Rough figures, taken from calculations and perturbed at random

Crystal & Space group & Case & Theory & Remark & Result \\
\hline
litharge-type SnO & - & In_Sn-In_Sn pair & approximate HSE06 & - & depth of the -1/-2 level below the CBM 0.63 eV \\
θ-Al2O3 & - & Mg on the Al site & approximate HSE06 & - & transition level below conduction band (0/-1) 5.87 eV \\
fluorite CaF2 & - & complex of the H interstitial and O on the F sublattice at nearest-neighbour separation & approximate HSE06 & - & distance of the 0/-2 level below the conduction band 2.08 eV \\
4H-carborundum & P6$_3$mc, hexagonal & complex of a vanadium substitutional on Si and a Ga substitutional on Si & approximate HSE & - & (−/2−) defect level below the bottom of the conduction band 0.8 eV \\
alpha-quartz SiO2 & P3221 & C on the Si sublattice next to the C_O substitutional defect & approximate HSE06 & - & +1/0 thermodynamic level below the CBM 4.16 eV \\
silicon & - & silver on the silicon site & approximate HSE06 & - & depth of the -1/-2 level below the CBM -0.15 eV \\
α-quartz GeO2 & - & complex of a single P atom replacing Ge and an empty Ge lattice site at nearest-neighbour separation & approximate HSE06 & P_Ge–v_Ge(-3) may not be converged; P_Ge–v_Ge can rearrange into a lower defect & transition level below conduction band (-1/-3) 1.46 eV \\
monoclinic HfO2 & - & single Hf vacancy paired with F on the O sublattice at nearest-neighbour distance & approximate HSE06 & the host may rearrange around F_O–v_Hf(-1) & transition level below conduction band (-1/-3) 3.62 eV \\